Approximate values from a learned model for real and hypothetical materials (not simulated directly)

Q: What does ML-r2SCAN meta-GGA give for Au4In3Ti10C6 in P-6m2?
A: The ω_p is 2.98 eV.

Q: What does ML-r2SCAN meta-GGA give for InY3Te in P6_3/mmc?
A: The ω_p is 2.06 eV.

Q: What does ML-r2SCAN meta-GGA give for SnNb2ZrH6 in I4/mmm?
A: The ω_p is 3.87 eV.

Task: estimate the ML-r2SCAN meta-GGA result for Zn2Fe4Si3Pd11Ru3 in P-6m2.
Answer: ω_p 2.94 eV

Task: estimate the ML-r2SCAN+rVV10 result for C10H4TaN2P8 in Pnnm.
Answer: ω_p 1.40 eV

Task: estimate the ML-r2SCAN, from the Fermi surface result for GeAs7Rh3W in P2_1/c.
Answer: direction-averaged plasma frequency 2.34 eV

Task: estimate the ML-r2SCAN meta-GGA result for Pt2RhCaB in P4/mmm.
Answer: ω_p 2.13 eV

Task: estimate the ML-r2SCAN meta-GGA result for ZnAg5Pd6 in P2/m.
Answer: ω_p 5.77 eV